Predictions of a model fitted to DFT (not calculations).

According to ML-r2SCAN and r2SCAN+rVV10, monoclinic Zn2SiGe4Sb6Se9 [C2/c] has a clamped-ion dielectric permittivity ε(∞) of 12.4. According to ML-r2SCAN+rVV10 with HSE06 band edges, the cubic TiRu(100)/orthorhombic CaCl2(010) interface (remark: this method failed a lab check) has a Schottky barrier height for electrons of 2.39 eV.